README: all listed values are machine-learned estimates of what the stated method would give and should not be cited as calculations or measurements. Some random noise has been added.

The table lists the ML-HSE06 total complex binding energy (summed formation energies of the neutral constituents minus that of the neutral cluster) for the Ga2AlV complex in germanium as 1.8 eV.
For a complex of one O atom in an interstitial position and Au occupying one Si site at nearest-neighbour separation in Si, ML-HSE06 gives the pair binding strength (energy by which the neutral pair lies below its separate neutral constituents) as about 0.5 eV.
In ML-HSE06, the vacancy-dopant cluster binding energy (amount by which the neutral cluster lies below all its isolated neutral parts) associated with a dopant-vacancy complex of composition BiAlV in Ge is 2.5 eV.
At the ML-HSE06 level, the pairing energy (isolated neutral defects minus neutral pair, positive if bound) for Zr substituting for Ge next to a single Pt interstitial in germanium is 3.0 eV.
As for the C2Sb2V complex in silicon, the total association energy (energy released when the vacancy and all dopants come together, all species neutral) with ML-HSE06 comes out at 4.6 eV.
Estimated interstitial detachment energy (cost of moving the added interstitial far from the cluster, all species neutral) for the defect in silicon made by adding the F interstitial to the vacancy-dopant cluster TeV (ML-HSE06): 2.9 eV.
Turning to the Cr interstitial immediately neighbouring Ni at an interstitial site in germanium (remark: all defects neutral), the ML-HSE06 pairwise binding energy amounts to 1.2 eV.
The ML-HSE06 value of the trap binding energy (last interstitial only, all species neutral, positive if trapped) for Si (Fd-3m) containing interstitial Nb attached to a single ZnV defect is 2.8 eV.
For one Pt atom in an interstitial position attached to a single Zn4V defect in germanium, the sequential binding energy (energy with which the preformed neutral cluster holds one further neutral interstitial) expected from ML-HSE06 is about 2.5 eV.
ML-HSE06 puts the trap binding energy (last interstitial only, all species neutral, positive if trapped) for an interstitial N atom held at a complex of one vacancy and one Be on adjoining lattice sites in Ge (Fd-3m) at 3.8 eV.
The value we adopt for the ML-HSE06 interstitial trapping energy of the defect in silicon made by adding interstitial Cr to a complex of one vacancy and four B on adjoining lattice sites (remark: all defects neutral) is 2.50 eV.
